Values estimated by a neural network for possibly hypothetical materials (not first-principles results).

Calculations on Sc3Ni4Te2Si2 (Immm) with ML-r²SCAN, quasi-harmonic to first order yield a direction-averaged linear expansion coefficient αL(300 K) computed with the r2SCAN functional of 12.6 ppm/K. Calculations on O8RbTc2Tl3 (#12) with ML-r2SCAN yield an effective mass of electrons of 3.9 m_e. With ML-r2SCAN, we obtain for As4Ca7Pb7S18 (#141) an effective mass of electrons of 0.74 m_e. With ML-HSE06, we obtain for Sr4Ba11TeO16 (P-1) an estimated band-gap energy of 2.48 eV. Calculations on Ti4PtSi4 (C2/m) with ML-r2SCAN yield a resistivity ρ at 300 K of 46.4 micro-ohm cm. With ML-r²SCAN with HSE06's shift, we obtain for a-Ta0.93Hf0.07O2.46 (remark: a learned potential made the glass; this method failed a lab check) an estimated Tauc gap of 4.67 eV. Calculations on Er2Pt/β-Ga2O3(-201) with ML-r2SCAN yield an interfacial energy σ of -5.29 J/m^2. With an ML model of the study of adsorption in HSE06+D4 (starting from r²SCAN's structures), we obtain for the (13-3) surface of AsGePZn (#9) a HSE06+D4 adsorption energy of hydrogen of -0.48 eV.